Output of a DFT surrogate.

Calculations on the (20-1) surface of K4CuAgAs2 [C2/m] with ML-r2SCAN+rVV10 yield an IP of 2.16 eV.
With ML-DFT (r2SCAN), we obtain for the (110) facet of magnesium zinc platinum oxide (Mg26Zn12PtO40) [No. 8] an IP of 4.59 eV.
Calculations on the (11-1) facet of CaTh2Te3Pb3O18 [No. 14] with ML-DFT (r2SCAN) yield an IP of 6.07 eV.
Calculations on the (010) surface of ZnIn3As3Se [Pmn21] with ML-DFT (r2SCAN) yield an IP of 5.15 eV.
Calculations on the (211) facet of ordered AgGa0.5In0.5S2 [No. 121] with ML-DFT (r2SCAN) yield an IP of 5.84 eV.
With ML-DFT (r2SCAN), we obtain for the (120) facet of nickel scandium oxide (NiSc2O4) [No. 74] an IP of 4.80 eV.
Calculations on the (010) facet of Sc2TiTl2Co6NiO18 [No. 2] with ML-DFT (r2SCAN) yield an IP of 5.48 eV.
With ML-DFT (r2SCAN), we obtain for the (10-14) facet of magnesium strontium oxide (MgSrO2) [No. 166] an IP of 3.84 eV.
With ML-DFT (r2SCAN), we obtain for the (100) facet of PaO2I [No. 63] an IP of 6.67 eV.
With ML-DFT (r2SCAN), we obtain for the (10-14) facet of calcium tin nitride (CaSnN2) [No. 166] an IP of 4.02 eV.
With ML-DFT (r2SCAN), we obtain for the (001) facet of Ni2BaGeO4 [No. 122] an IP of 2.83 eV.
Calculations on the (100) surface of NaCuGe2Cl6 [Pa-3] with ML-DFT (r2SCAN) yield an IP of 6.41 eV.
Calculations on the (10-10) facet of Tl3BSe2S [No. 164] with ML-DFT (r2SCAN) yield an IP of 4.52 eV.
Calculations on the (010) facet of zirconium nickel oxide (Zr2NiO5) [No. 61] with ML-DFT (r2SCAN) yield an IP of 6.28 eV.
Calculations on the (001) facet of orthorhombic Ca2Sn with ML-r2SCAN+rVV10 yield an IP of 2.89 eV.
Calculations on the (20-21) surface of Cs3KY2Sc2S8 [P63] with ML-r2SCAN+rVV10 yield an IP of 4.41 eV.
With ML-r2SCAN+rVV10, we obtain for the (111) facet of magnesium rhodium oxide (MgRh2O4) [No. 227] an IP of 3.57 eV.
With ML-r2SCAN+U+rVV10, we obtain for the (111) facet of magnesium iron chromium oxide (Mg3FeCr8O16) [No. 1] an IP of 3.84 eV.
With ML-r2SCAN+rVV10, we obtain for the (0001) facet of SbAlP2S6 [No. 163] an IP of 6.34 eV.
With ML-r2SCAN+rVV10, we obtain for the (100) facet of strontium molybdenum oxide (Sr7Mo4O19) [No. 12] an IP of 6.05 eV.
With ML-DFT (r2SCAN), we obtain for the (2-1-13) facet of sodium neptunium oxide (Na6NpO6) [No. 148] an IP of 3.13 eV.
With ML-r2SCAN+rVV10, we obtain for the (001) facet of Ruddlesden–Popper Gd2Ti2O5S2 an IP of 6.76 eV.
Calculations on the (031) facet of francium lithium silver selenide (Fr4Li3AgSe4) [No. 62] with ML-r2SCAN+rVV10 yield an IP of 3.13 eV.
With ML-DFT (r2SCAN), we obtain for the (210) surface of SrCd4S5 [I-4] an IP of 5.90 eV.
Calculations on the (211) facet of dysprosium copper antimonide (Dy3Cu3Sb4) [No. 220] with ML-DFT (r2SCAN) (remark: 4f levels left out) yield an IP of 4.30 eV.
Calculations on the (10-14) facet of ZnGeF4 [No. 166] with ML-DFT (r2SCAN) yield an IP of 6.99 eV.
Calculations on the (11-23) facet of BPO3 [No. 146] with ML-DFT (r2SCAN) yield an IP of 6.54 eV.
Calculations on the (010) surface of Y3GaS6 [Pnnm] with ML-DFT (r2SCAN) yield an IP of 5.95 eV.
With ML-DFT (r2SCAN), we obtain for the (110) facet of platinum tin oxide (PtSn2O6) [No. 136] an IP of 7.02 eV.
Calculations on the (100) facet of Rb2Se2O7 [No. 2] with ML-DFT (r2SCAN) yield an IP of 7.25 eV.
Calculations on the (100) surface of KGaAl4O2N4 [P213] with ML-r2SCAN+rVV10 yield an IP of 3.82 eV.
Calculations on the (0001) facet of TlTaTeO6 [No. 149] with ML-DFT (r2SCAN) yield an IP of 6.24 eV.